Read every value below as a machine-learned estimate of what the stated method would give, not as a calculation or measurement. Some random noise has been added.

Here the pair binding energy (neutral defects, isolated defects minus complex) for an interstitial N atom complexed with an interstitial C atom in diamond-cubic germanium is given by ML-estimated HSE06 as 2.39 eV.
What does ML-estimated r²SCAN give for the interfacial segregation energy of an interface between WSi2 (MoSi2 type) and Ge(110) containing an extra platinum atom between lattice sites (remark: an idealized interface)? about -3.10 eV.
The film-substrate work of separation (including relaxation, with the impurity remaining on the surface where it is more stable) obtained with ML-estimated r²SCAN for the Sn(100)/HfGeO4(001) junction incorporating nitrogen at 5.3 atoms per nm² (remark: not checked against measurements) is 0.1 J/m2.
ML-estimated HSE06 predicts the binding energy (positive if they attract) (between neutral defects) for the copper-zinc pair (Cu_i–Zn_i) in zincblende SiGe (an ordered alloy) to be 0.5 eV.
The interface segregation energy for lithium at an interstitial site at the interface of Ge(111) with an overlayer of Hf5Ge3 (remark: an idealized interface), according to ML-estimated r²SCAN, is -0.50 eV.
The ML-estimated HSE06 prediction for the Eb for neutral pair from neutral constituents (energy cost of separating the pair) of the Co–Au complex (Co_Hf–Au_i) in HfSiO4 (I41/amd, no. 141) is about 3.26 eV.
ML-estimated r²SCAN predicts the dopant segregation energy (positive if the dopant prefers the semiconductor interior to every interface site) for a single niobium interstitial at the interface between Zr5Ge3 and Si(111) (remark: an idealized interface) to be about -3.0 eV.
In the ML-estimated HSE06 description of As_N-Bi_N in GaN, the pair binding energy (energy cost of separating the pair) for neutral pair from neutral constituents is 1.0 eV.
Turning to the S-O pair ($\mathrm{S_{Ge}}$–$\mathrm{O_{i}}$) in germanium (Ge), the ML-estimated HSE06 association energy (positive = bound) for neutral defects amounts to 0.9 eV.
The E_bind (neutral pair from neutral constituents, > 0 is attractive) obtained with ML-estimated HSE06 for Ba on Si's site next to interstitial Na in HfSiO4 (I41/amd) is about 6.48 eV.
Turning to the (Ta_Si–Re_Si) defect complex in zinc-blende SiGe (compositionally ordered alloy), the ML-estimated HSE06 binding energy Eb for neutral pair from neutral constituents (> 0 is attractive) amounts to 1.8 eV.
Going by ML-estimated r2SCAN+rVV10, the work of separation after relaxation for Cu(111) on Hf-terminated HfB2(0001) with 13.1 atoms of sulfur per square nanometre between them (remark: this method has passed no lab check, and failed one on pairs that react) should be 1.6 J/m2.
